Surrogate-model predictions

compound & functional & remark & result \\
\hline
Ni$_5$Ge$_3$(100)/InAs(110) & surrogate r²SCAN+rVV10 & this method failed a lab check: work of separation & work of interfacial separation 1.89 J/m² \\
Ni(111) on Pd2Si(0001) (Fe2P structure) & surrogate r²SCAN+rVV10 & this method has passed no lab check, and failed one on pairs that react & work of separation (WoS) 3.46 J/m² \\